ML estimates (not first-principles results)

Calculations on the AuBiAs(11-20) surface (P3m1) with ML-r²SCAN yield an E_vac − E_F of 4.41 eV.